ML-r2SCAN+rVV10 with HSE06 band edges gives CuAlS2(110) (I-42d) with a GaP(110) (F-43m) overlayer, fit 2 a valence band discontinuity ΔE_v (positive if higher in the film) of 0.61 eV.
ML-r2SCAN+rVV10 with HSE06 band edges predicts that B(10-11) (R-3m) with a CaF2(111) (Fm-3m) overlayer has a valence band discontinuity ΔE_v (positive if higher in the film) of -6.02 eV.
ML-r2SCAN+rVV10 with HSE06 band edges predicts that P42/nmc HfO2(101) on P-3m1 Ba5Nb4O15(0001) has a valence band discontinuity ΔE_v (positive if higher in the film) of -0.80 eV.
ML-r2SCAN+rVV10 with HSE06 band edges predicts that SrS(100) (Fm-3m) with a CaAgP(10-10) (P-62m) overlayer has a valence band discontinuity ΔE_v (positive if higher in the film) of 2.84 eV.